Machine-learning estimates, not calculations

{"compound": "wurtzite AlN", "space_group": "No. 186", "system": "vanadium at an interstitial site complexed with a zirconium substitutional on aluminum", "method": "ML-estimated HSE", "binding energy (neutral defects, positive means attraction) [eV]": 1.43}
{"compound": "alpha-Al2O3", "space_group": "R-3c", "system": "C substituting for O immediately neighbouring a single O interstitial", "method": "estimated HSE06", "binding energy (attraction positive) for C_O(-1) + O_i(0) → C_O–O_i(-1) [eV]": 2.2}